Predictions of a model fitted to DFT for known or invented materials (not simulated directly).

Task: estimate the ML-r²SCAN result for LaHCl2 (P6_3/mmc).
Answer: heat of formation -2.13 eV per atom

Task: estimate the ML-r2SCAN+rVV10 result for C28H20Cl6FeN4 (P-1).
Answer: hole mass 24.7 m₀